# Neural-network predictions for real and hypothetical materials

[ML-r2SCAN] In2(CN2)3 [R-3c, No. 167]: static dielectric constant κ = 9.1
[ML-r2SCAN] Mn2WO6 [Pbcn]: G-modulus = 71 GPa
[ML-r2SCAN+rVV10] amorphous indium-antimony-tellurium-selenium (5 at.% In, 51 at.% Sb, 7 at.% Te and 37 at.% Se) (remark: a learned potential made the glass): mass density (ρ) = 5.66 g/cm³
[ML-r2SCAN+rVV10] Mg3Al3H17C13N8O5 (11-20) [R3m, No. 160]: ionization potential (IP) = 5.57 eV
[ML-r2SCAN] titanium-tungsten-tantalum metallic glass (49 at.% Ti, 47 at.% W and 4 at.% Ta) (remark: a learned potential made the glass; the modulus is about 15% above a fully relaxed glass's): elastic modulus = 129 GPa
[ML-r2SCAN+U+rVV10] BaTiF6 [R-3m]: CBM effective mass = 13.0 m0
[an ML model of a learned potential] amorphous gallium-tellurium (37 at.% Ga and 63 at.% Te): mass density (ρ) = 5.12 g/cm³
[ML-r2SCAN] Sc2NCl3 [Pbcn], (100) surface, from the bulk band edges: ionization potential (IP) = 7.47 eV
[ML-r2SCAN] cobalt in palladium at 700 K: free energy of solute segregation to grain boundaries = -0.17 eV
[ML-r2SCAN with hybrid band edges] amorphous BaO on a GaSb substrate (remark: a learned potential made the glass; this method failed a lab check): conduction-band offset ΔEc (BaO minus GaSb) = 1.24 eV
[ML-r2SCAN+U] CsMg2TlRh2F12 [C2/c, No. 15]: CBM effective mass = 6.7 m0
[ML-r2SCAN] PdSb2 contact to Ge (111): energy per unit interface area = 0.67 J/m2
[ML-r2SCAN, quasi-harmonic to first order] CsAgMoS4 [P2, No. 3]: mean linear thermal expansion coefficient at room temperature from r2SCAN = 24.9 10⁻⁶/K
[ML-r2SCAN on a learned potential's paths] Pd2IrTe6 [C2/m, No. 12], migration of the tellurium vacancy, path: the easiest: activation energy for migration = 1.19 eV
[ML-r2SCAN with HSE06 band edges] V2Co2GaSb [I-42d], Sb vacancy, in the growth that favours it most (remark: further charges may be stable): formation energy ΔEf with the Fermi level at the center of the bandgap = 4.25 eV
[ML-r2SCAN+rVV10 with HSE06 band edges] barium polonide [Fm-3m, No. 225], europium-for-barium substitution (remark: further charges may be stable): (1+/0) thermodynamic transition level above the valence band edge = 0.27 eV